Surrogate-model predictions

* wurtzite GaN, hafnium–hydrogen defect pair (Hf_{Ga}–H_{i}): estimated HSE06 hybrid DFT E_bind for Fermi energy at the valence band edge (positive means attraction) -0.27 eV
* 4H-SiC, diffusion of the Sn_{C}-V_{C} complex, doubly negative: ML-estimated HSE06 hybrid DFT migration barrier 4.46 eV
* h-BN, carbon–silicon defect pair (C_{N}–Si_{B}): estimated HSE06 hybrid DFT (remark: shallow levels aren't counted) (-2/-1) CTL above the VBM 5.05 eV
* zincblende GaP in #216, tungsten–iron defect pair (W_{Ga}–Fe_{i}): ML-estimated HSE06 hybrid DFT E_bind for (W_{Ga}–Fe_{i})^{•••} formed from W_{Ga}^{••} + Fe_{i}^{•} (positive means attraction) -0.6 eV
* bixbyite In2O3 in #206, bromine–yttrium defect pair (Br_{O}–Y_{In}): ML-estimated HSE06 hybrid DFT E_bind for (Br_{O}–Y_{In})^{•} formed from Br_{O}^{•} + Y_{In}^{×} (positive means attraction) -0.05 eV
* zincblende ZnS, scandium–cobalt defect pair (Sc_{Zn}–Co_{i}): ML-HSE06 hybrid DFT (remark: shallow levels aren't counted) (+1/+2) CTL below the CBM 0.93 eV
* sinoite (Si2N2O), aluminum–beryllium defect pair (Al_{Si}–Be_{Si}): estimated HSE06 hybrid DFT (remark: shallow levels aren't counted) (0/+1) CTL below the CBM 6.39 eV
* wurtzite AlN in P63mc, Ti on Al's site next to interstitial Li: estimated HSE06 hybrid DFT (remark: shallow levels aren't counted) (-1/0) CTL below the CBM 0.08 eV
* beta-Si3N4, antimony–vacancy defect pair (Sb_{Si}–V_{N}): ML-predicted HSE06 hybrid DFT E_bind for (Sb_{Si}–V_{N})^{×} formed from Sb_{Si}^{•} + V_{N}′ (positive means attraction) 3.43 eV
* HfZrO4 in Pc, Fe on Hf's site next to Ga on O's site, an ordered alloy: surrogate HSE06 hybrid DFT E_bind for neutral pair from neutral constituents (positive means attraction) 3.91 eV
* zircon-type ZrSiO4, interstitial vanadium diffusion, singly positive: ML-predicted r2SCAN meta-GGA migration barrier 0.78 eV
* monoclinic HfO2 in #14, vacancy–iron defect pair (V_{Hf}–Fe_{i}): ML-estimated HSE06 hybrid DFT (remark: shallow levels aren't counted) (+2/+3) CTL above the VBM 0.51 eV